formula, space group, system, theory, result
trigonal Ca9As2S6, "P-31m, #162", -, ML-HSE06, predicted least direct gap 1.83 eV
orthorhombic LuBiO3, "Pnma, #62", for T = 300 K, ML-r2SCAN, heat capacity weighted anharmonic linewidth percent of frequency 2.88
Y4CdNi, C2/c, -, ML-r2SCAN, interband ε2 (2 eV) 14.5
triclinic RbMg5In3Br2Cl12, "P-1, #2", -, ML-r2SCAN and r2SCAN+rVV10, ionic permittivity 12.6
monoclinic CsCePdSe3, "P2_1/m, #11", -, ML-r2SCAN+rVV10, lowest plasmon 11.7 eV
triclinic BiVF10, "P-1, #2", -, ML-HSE06, reflectance below the gap 0.0491
orthorhombic MnTiGeO5, "Pnnm, #58", for T = 300 K, ML-r2SCAN+U, median speed (heat carriers) 3.29 km/s
Ba2As7O18, P-1, (010) surface, ML-r2SCAN, predicted gap at face 2.49 eV
tetragonal Ti16Zn3Pd4Pt, "P4/mmm, #123", -, ML-r2SCAN, least unscreened plasma energy over polarisations 1.90 eV
rhombohedral MnRh36Sn23, "R3, #146", -, ML-r2SCAN, sunlight absorbed by an opaque piece 43.0 %
tetragonal Ag2AuSiTe4, "I-4, #82", -, ML-r2SCAN+rVV10, least unscreened plasma energy over polarisations 2.40 eV
CrAlPd4, C2/m, -, ML-r2SCAN, states at the Fermi level 0.464 per eV per atom